Learned estimates of DFT results (not calculations):

| formula | method | work of adhesion W<sub>adh</sub> for rigid separation [J m⁻²] |
|---|---|---|
| NbC(100) contact to ML ZrS<sub>2</sub> | ML-r²SCAN+rVV10 | 1.06 |
| Ir(100) contact to ML GaTe | ML-r²SCAN+rVV10 | 1.63 |